Surrogate-model predictions

ML-hybrid DFT (HSE06) predicts that the vanadium interstitial next to an O-site vacancy in monoclinic hafnium(IV) oxide has a binding energy (positive if they attract) (v_O(0) + vanadium_i(0) → v_O–vanadium_i(0)) of 1.31 eV.
estimated HSE06 gives the first-neighbour pair formed by a single Ba atom replacing La and substitutional N on the O site in hexagonal La2O3 an equilibrium binding energy at the conduction band's bottom of -0.23 eV.
ML-HSE06 predicts that a Fe_i interstitial beside a Cu_i interstitial in diamond has a binding energy (positive if they attract) (Cu_i(+1) + Fe_i(+1) → Cu_i–Fe_i(+2)) of -0.39 eV.
surrogate HSE06 gives the Cu_i defect in the first coordination shell of interstitial F in zinc-blende BAs a E_B (neutral) of 2.61 eV.
surrogate HSE06 gives a complex of Ag at a Sn site and Mg replacing a Sn atom in tetragonal rutile SnO2 a pair binding energy for a Fermi level at the valence band's top of 0.93 eV.
estimated HSE06 predicts that the O vacancy as a nearest neighbour of an interstitial Cr atom in C-type Sc2O3 has a binding energy, neutral complex from neutral partners of 1.25 eV.
ML-estimated HSE06 predicts that O occupying one N site with an interstitial C atom as its nearest neighbour in wurtzite GaN has a binding energy in the neutral charge state of 1.45 eV.
ML-estimated HSE06 gives C on O's site next to Nb on Al's site in alpha-Al2O3 a binding energy (positive if they attract) (C_O(+4) + Nb_Al(+2) → C_O–Nb_Al(+6)) of -2.23 eV.
estimated HSE06 gives a nearest-neighbor pair of Te substituting for Ge and a S atom occupying a Ge site in germanium a binding energy in the neutral charge state of 1.67 eV.
ML-HSE06 predicts that Sr substituting for Zn with an extra Mn atom between lattice sites as its nearest neighbour in cubic ZnTe has a binding energy (positive if they attract) (Sr_Zn(0) + Mn_i(-1) → Sr_Zn–Mn_i(-1)) of 0.12 eV.
estimated HSE06 gives Zn on Hf's site next to interstitial Cu in HfZrO4 (Pc) (an ordered alloy) a binding energy in the neutral charge state of 6.75 eV.
ML-HSE06 gives interstitial carbon beside a Ca_Ga substitution in beta-Ga2O3 a fixed-charge binding energy (q = +2) of 0.65 eV.
ML-predicted HSE06 predicts that a nearest-neighbor pair of a Li_i interstitial and Na in place of one Si atom in α-quartz SiO2 (P3221) has a complex binding energy for total charge 0 of 2.25 eV.
estimated HSE06 gives the first-neighbour pair formed by Mn substituting for Al and a single Si atom replacing Al in wurtzite AlN a complex binding energy for total charge 0 of 0.67 eV.
estimated HSE06 gives one H atom in an interstitial position and Ga substituting for Se side by side in 2H-WSe2 (P63/mmc) a charge-neutral pair binding energy of 1.77 eV.
estimated HSE06 predicts that the Be_Ga-Fe_In complex in In0.5Ga0.5As, with In and Ga in alternate (001) planes (the real alloy is mostly random) has an equilibrium binding energy at the conduction band's bottom of -0.27 eV.
surrogate HSE06 predicts that the nearest-neighbour configuration of Mg substituting for In and Na substituting for In in crystalline InGaZnO4, with Ga and Zn ordered in rows has a fixed-charge binding energy (q = -1) of 0.39 eV.
ML-predicted HSE06 predicts that substitutional Ga on the Si site and the Si interstitial on neighbouring sites in 4H-SiC (P63mc) has a binding energy for all-neutral constituents of 2.88 eV.
ML-predicted HSE06 predicts that the Ca_W-K_i complex in 2H-WS2 (P63/mmc) has a binding energy for E_F pinned at the conduction band's bottom of 1.04 eV.
ML-predicted HSE06 predicts that a complex of Ca at a Cu site and a Sc_Cu substitution in cuprite (Cu2O) has a pair binding energy at total charge +1 of 0.48 eV.
ML-HSE06 gives Ga on O's site next to interstitial Li in MgO (Fm-3m) a defect-pair binding energy for Ga_O(+5) + Li_i(+1) → Ga_O–Li_i(+6) of -1.39 eV.
ML-estimated HSE06 predicts that the F_Si-Sn_Si complex in silicon has a binding energy in the neutral charge state of 0.89 eV.
ML-HSE06 predicts that the Fe_Ti-Fe_i pair in antiferrodistortive SrTiO3 has a binding energy (positive if they attract) (Fermi level at the conduction band's bottom) of 0.33 eV.
ML-HSE06 predicts that a Be_Cd substitution paired with interstitial Na in zinc-blende CdTe has a fixed-charge binding energy for Be_Cd(0) + Na_i(+1) → Be_Cd–Na_i(+1) of 0 eV.
estimated HSE06 predicts that the C interstitial paired with the Mg-on-In substitution at nearest-neighbour distance in zinc-blende InP has a binding energy associated with Mg_In(-1) + C_i(+2) → Mg_In–C_i(+1) of 1.2 eV.
ML-HSE06 gives substitutional Ga on the Mo site and substitutional Si on the S site on neighbouring sites in 2H-MoS2 a binding energy for Ga_Mo(-1) + Si_S(0) → Ga_Mo–Si_S(-1) of 0.84 eV.
surrogate HSE06 predicts that Al on In's site next to Ca on In's site in bixbyite In2O3 (Ia-3) has a binding energy (positive if they attract) (between neutral defects) of 0.44 eV.
ML-estimated HSE06 gives substitutional carbon on the oxygen sublattice paired with niobium at a titanium site in rutile TiO2 an equilibrium binding energy at the host's own trapped hole's level of -0.09 eV.
ML-HSE06 gives Fe on Zr's site next to Zn on Zr's site in ZrSiO4 (I41/amd) a defect-pair binding energy for Fe_Zr(-2) + Zn_Zr(-2) → Fe_Zr–Zn_Zr(-4) of -1.08 eV.
ML-HSE06 predicts that C on O's site next to a vacancy of O in rutile GeO2 (P42/mnm) has an energy gain upon C_O(+6) + v_O(+2) → C_O–v_O(+8) of -2.94 eV.
ML-HSE06 gives the nearest-neighbour pair of Lu on the Sn sublattice and Be occupying one Sn site in α-SnO (P4/nmm) a defect-pair binding energy for Be_Sn(0) + Lu_Sn(-1) → Be_Sn–Lu_Sn(-1) of 0.3 eV.
ML-estimated HSE06 gives the Zr_Ca substitutional defect and W substituting for Ca on neighbouring sites in fluorite CaF2 a stabilization energy of the pair in W_Ca(-2) + Zr_Ca(-1) → W_Ca–Zr_Ca(-3) of 1.25 eV.